Machine-learning estimates, not calculations

estimated r2SCAN+rVV10 run on tetragonal CuAl2(211)/rhombohedral RbLaS2(10-14) interface (remark: this method failed a lab check: work of separation) finished: work of separation = 0.83 J m-2
estimated r2SCAN+rVV10 run on AlB2-type YbSi2(10-11)/orthorhombic YCuS2(100) interface (remark: this method failed a lab check: work of separation) finished: work of separation = 0.72 J m-2
estimated r2SCAN+rVV10 run on P-3m1 BaMg2As2(10-11) on Fm-3m LaP(100) finished: work of separation = 1.03 J m-2
estimated r2SCAN+rVV10 run on face-centered cubic Rh(100)/tetragonal MgSiAs2(001) interface (remark: this method failed a lab check: work of separation) finished: work of separation = 3.51 J m-2
estimated r2SCAN+rVV10 run on orthorhombic Ti9Se2(010)/tetragonal Ta4N5(001) interface finished: work of separation = 2.48 J m-2
estimated r2SCAN+rVV10 run on P63/mmc PdTe(10-10) on I4/mcm CuAl2(211) finished: work of separation = 1.64 J m-2
estimated r2SCAN+rVV10 run on tetragonal ZrSiS(001)/tetragonal BaMoO4(001) interface (remark: this method failed a lab check: work of separation) finished: work of separation = 0.38 J m-2
estimated r2SCAN+rVV10 run on cubic HfRu(111)/trigonal Ni2In3(01-11) interface finished: work of separation = 3.51 J m-2
estimated r2SCAN+rVV10 run on B2 SmRh(100)/cubic MgPd(110) interface finished: work of separation = 2.87 J m-2
estimated r2SCAN+rVV10 run on tetragonal WSi2(101)/orthorhombic MoGe2(001) interface finished: work of separation = 3.37 J m-2
estimated r2SCAN+rVV10 run on D03 LaMg3(110)/t-ZrO2(100) interface (remark: this method failed a lab check: work of separation) finished: work of separation = 1.62 J m-2
estimated r2SCAN+rVV10 run on cubic ScAl3(100)/cubic Hg3S2Cl2(100) interface (remark: this method failed a lab check: work of separation) finished: work of separation = 2.05 J m-2
estimated r2SCAN+rVV10 run on TaN(10-10) [P-6m2]/hexagonal perovskite Ba5Nb4O15(0001) interface (remark: this method failed a lab check: work of separation) finished: work of separation = 0.47 J m-2
estimated r2SCAN+rVV10 run on Fm-3m ThN(100) on Fm-3m NaCl(100) (remark: this method failed a lab check: work of separation) finished: work of separation = 0.41 J m-2
estimated r2SCAN+rVV10 run on film of Be(0001) on CaSnO3(001) (orthorhombic perovskite type) (remark: this method failed a lab check: a work of adhesion's change between two substrates) finished: work of separation = 2.65 J m-2
estimated r2SCAN+rVV10 run on cubic V3Ge(100)/cubic SrTl(111) interface finished: work of separation = 2.02 J m-2
estimated r2SCAN+rVV10 run on P63/mcm Hf5Si3(10-11) on R-3m RbTbS2(10-14) (remark: this method failed a lab check: work of separation) finished: work of separation = 1.5 J m-2
estimated r2SCAN+rVV10 run on hexagonal MoP(10-11)/rhombohedral Y6WO12(10-11) interface (remark: this method failed a lab check: work of separation) finished: work of separation = 1.9 J m-2
estimated r2SCAN+rVV10 run on tetragonal YB4(100)/rhombohedral SrCN2(01-12) interface (remark: this method failed a lab check: work of separation) finished: work of separation = 1.22 J m-2
estimated r2SCAN+rVV10 run on B2 PrCd(100)/tetragonal Ta2Si(101) interface finished: work of separation = 2.81 J m-2
estimated r2SCAN+rVV10 run on cubic YIr2(111)/cementite-type Cr3C(010) interface finished: work of separation = 4.82 J m-2
estimated r2SCAN+rVV10 run on film of Mg(0001) on TaN(10−11) (ε-TaN structure) (remark: this method has passed no lab check, and failed one on pairs that react) finished: work of separation = 2.07 J m-2
estimated r2SCAN+rVV10 run on cubic ScPt3(111)/tetragonal Sr2Nb5O9(001) interface finished: work of separation = 1.86 J m-2
estimated r2SCAN+rVV10 run on cubic ZrN(100)/trigonal Sm2O2S(0001) interface (remark: this method failed a lab check: work of separation) finished: work of separation = 1.88 J m-2
estimated r2SCAN+rVV10 run on film of Tl(0001) on MoSi-terminated Mo3Si(001) (A15 type) (remark: this method has passed no lab check, and failed one on pairs that react) finished: work of separation = 1.64 J m-2
estimated r2SCAN+rVV10 run on body-centered cubic W(111)/cubic NbC(100) interface finished: work of separation = 3.51 J m-2
estimated r2SCAN+rVV10 run on tetragonal ZrH2(101)/ζ-Fe2N-type W2C(010) interface finished: work of separation = 3.43 J m-2
estimated r2SCAN+rVV10 run on R-3m Pt2Te3(0001) on Fm-3m ErAs(100) finished: work of separation = 0.55 J m-2
estimated r2SCAN+rVV10 run on orthorhombic Fe3Al2Si4(021)/hexagonal Dy(10-10) interface finished: work of separation = 3.46 J m-2
estimated r2SCAN+rVV10 run on hexagonal Cd(0001)/cubic Si(110) interface (remark: this method failed a lab check: work of separation) finished: work of separation = 1.44 J m-2
estimated r2SCAN+rVV10 run on film of AgMg(110) on In2O3(0001) (corundum structure) (remark: this method failed a lab check: a work of adhesion's change between two substrates) finished: work of separation = 2.42 J m-2
estimated r2SCAN+rVV10 run on Ce(111) on TaN(10−11) (ε-TaN structure) (remark: this method has passed no lab check, and failed one on pairs that react) finished: work of separation = 3.51 J m-2